# ML estimates for real and hypothetical materials (not simulated directly)

With ML-r2SCAN, we obtain for a neutral missing O atom in CuCaAs$_2$O$_7$ in P2$_1$/c (O-rich) a change of net moment of 0.0 μB.
Calculations on Ti3Pt5 in Ibam with ML-r2SCAN (remark: probably metallic, and in good metals electrons carry most of the heat) yield a minimum lattice thermal conductivity of 0.81 W/(m K).
Calculations on SnSi$_{15}$F$_{64}$ in P$\bar{4}$3m with ML-rev-vdW-DF2 yield a volume of 15 Å³ per atom.
Calculations on a Th$_2$N$_2$Te(102)/rhombohedral GeTe(11$\bar{2}$0) stack with ML-r2SCAN+rVV10 yield an interface dipole of -1.4 eV.
Calculations on Ga$_5$MgBa$_5$ in P$\bar{6}$m2 with ML-r2SCAN yield a mean sound speed of 2.0 km/s.
With ML-r2SCAN, we obtain for Mo$_8$Sc$_5$O$_{20}$ in P2$_1$/c a magnetisation of 0.00 T.
With ML-r2SCAN+rVV10, we obtain for Ba$_6$Te$_3$H$_4$S$_4$O$_9$ in Cm an estimated gap slope with log volume of 0.8 eV.
Calculations on SnIn$_2$BaTe$_5$ in Ima2 with ML-r2SCAN yield a net moment of 0.00 μB per atom.
With ML-HSE06, we obtain for NbLiCs$_2$O$_4$ in Cmc2$_1$ a volume of 21 Å³ per atom.
Calculations on CoSmSb2 in Cmcm with ML-r2SCAN yield a highest plasma frequency of 3.8 eV.
Calculations on InH$_{10}$C$_{10}$P$_2$O$_2$Ba in C2 with ML-r2SCAN+rVV10 yield a vibrational free energy (50 K) of 183 meV/atom.
Calculations on BeNp$_2$Br$_8$O$_2$ in P2$_1$ with ML-r2SCAN+rVV10 yield a distance to the next conduction band of its spin of 0.0 eV.